Surrogate-model predictions for materials that may not exist (not first-principles results):

Bi(0001) on Ta2O5(100) (B-type pentoxide structure) | ML-r²SCAN+rVV10 (remark: this method failed a lab check) | work of adhesion (limited to the metal's work of cohesion) 0.335 J/m^2